1. Cr3GaO6 (space group No. 9): ML-r2SCAN+rVV10 estimated band gap including spin-orbit coupling 2.05 eV
2. C18H10CrSi4 (space group No. 88): ML-HSE06 estimated min. direct gap 2.85 eV
3. ordered In1.2Ga0.8Te5 (space group No. 82): ML-r2SCAN+rVV10 electron effective mass along the c axis 0.78 mₑ
4. C6H12BO4N2Br (space group No. 1): ML-r2SCAN+rVV10 shifted to the HSE06 gap optical anisotropy Δn (589 nm) 0.121
5. Ba2CaLa3In4Ag4 (space group Cmmm): ML-r2SCAN interband imaginary permittivity ε″ at 5 eV 5.15
6. Pd2Nb11 (space group No. 1): ML-r2SCAN cohesive energy per atom with spin-orbit coupling (SOC) 6.09 eV/atom
7. Be2GeS4 (space group No. 82): ML-r2SCAN κL,min 1.19 W/(m·K)
8. Ga2Pt3Pd2 (space group No. 12): ML-r2SCAN average interband contribution to Im(ε) in the 800–2500 nm range 37.9
9. AlSc2Y6 (space group No. 136): ML-r2SCAN electronic DOS g(EF) 0.98 per eV per atom
10. α-MoB-type MoB (110) with a Ni (111) overlayer: ML-r2SCAN+rVV10 (remark: this method failed a lab check) angle of contact 42 deg
11. Al3Mg5N (space group No. 193): ML-r2SCAN C11 119 GPa
12. MnV6Si (space group No. 38): ML-r2SCAN charge-current spin polarization Pj -5 %
13. MnNiCaB2 (space group No. 15): ML-r2SCAN Young's modulus (Y) 152 GPa
14. RhCrF6 (space group No. 139): ML-HSE06 refractive index n 1.667
15. InBi2O2S2Br (space group No. 107): ML-HSE06 estimated min. direct gap 2.11 eV
16. TlAg2F5 (space group Pnma): ML-r2SCAN lattice vibrational free energy at 298 K -25 meV per atom
17. HfCs2IF5 (space group No. 107): ML-r2SCAN+rVV10 estimated min. direct gap 4.80 eV
18. Sr2InRh4Ge3 (space group P-4m2): ML-r2SCAN 633 nm reflectance 58.4 %
19. KCs3B4Se8 (space group No. 140), at 300 K: ML-r2SCAN+rVV10 lattice thermal conductivity (kL) 0.37 W/(m·K)
20. GaNiO3 (space group No. 161): ML-r2SCAN+U 633 nm reflectance 18.9 %
21. In2Cu2Si3 (space group Cmcm): ML-r2SCAN compressional wave velocity 4.82 km/s
22. Bi22H26Br2N2O2 (space group No. 2): ML-r2SCAN+rVV10 κL,min 0.304 W/(m·K)
23. PuCsF6 (space group No. 2): ML-r2SCAN+U energy separation to the next conduction band of the same spin 0.04 eV
24. wurtzite-type BeO (10−10) with an Ag (001) overlayer: ML-r2SCAN+rVV10 equilibrium interface separation deq 2.58 angstrom